Neural-network predictions for real and hypothetical materials (not calculations).

[ML-r²SCAN+rVV10] CoAl(110)/Sn-terminated 211 MAX-type Ti₂SnC(0001) interface (remark: this method failed a lab check): work of separation = 2.68 J/m²
[ML-r²SCAN] amorphous SiO₂–HfO₂ dielectric stack incorporating a layer of Li–Mg–O with cation fractions of 50% Li and 50% Mg (remark: a learned potential made the glass; this method failed a lab check; the HfO2 is largely crystalline): threshold shift = -0.658 V
[ML-r²SCAN+rVV10] tetragonal RbTlIn₂Se₄ in P4/mcc: shear modulus = 15.3 GPa
[ML-r²SCAN+rVV10 with HSE06 band edges] 1L-ZrS₂/Ag(100) (remark: this method failed a lab check): electron barrier = 0.31 eV
[ML-r²SCAN] monoclinic Y₂SiRuO₈ in C2: energy of formation = -2.72 eV per atom
[ML-r²SCAN on a learned potential's paths] trigonal GaAl₃As₄ in P3₂21, interstitial Al (Alᵢ) diffusion, ion charge: 3, path: the easiest: migration barrier = 0.96 eV
[ML-HSE06] Cs2RbInAs2 in Ibam: predicted band gap = 1.20 eV
[ML-PBEsol] tetragonal Al₂ZnNi₂GePt₃Au₁₂ in I4̄2d: predicted band gap = 0.00 eV